ML-r²SCAN with HSE06 band edges predicts that Fe on Mg's site in Mg2HgCdS4 (I-42m) (in the growth that favours it most) (remark: further charges may be stable) has a defect formation energy at mid-gap of 0.15 eV.